Surrogate-model predictions

{"compound": "HfO2", "space_group": "Pca21", "system": "Lu on Hf's site next to Y on Hf's site", "method": "ML-predicted HSE06 hybrid DFT", "pair binding energy (> 0 is attractive) for neutral pair from neutral constituents [eV]": 0.72}
{"compound": "beta-gallia", "space_group": "C2/m, No. 12", "system": "pair made of a substitutional Mo impurity at the Ga site and a substitutional In impurity at the Ga site", "method": "estimated HSE06 hybrid DFT", "pair binding energy (> 0 is attractive) for In_Ga⁰ + Mo_Ga⁺³ ⇌ (In_Ga–Mo_Ga)⁺³ [eV]": -0.08}
{"compound": "diamond cubic silicon", "system": "pair made of interstitial Fe and substitutional Pd", "method": "ML-predicted HSE06 hybrid DFT", "pair binding energy (> 0 is attractive) for Pd_Si⁰ + Feᵢ⁺¹ ⇌ (Pd_Si–Feᵢ)⁺¹ [eV]": 0.71}
{"compound": "carbon", "space_group": "Fd-3m, No. 227", "system": "pair made of substitutional F and substitutional Al", "method": "ML-HSE06 hybrid DFT", "pair binding energy (> 0 is attractive) for Al_C⁻¹ + F_C⁻² ⇌ (Al_C–F_C)⁻³ [eV]": 2.92}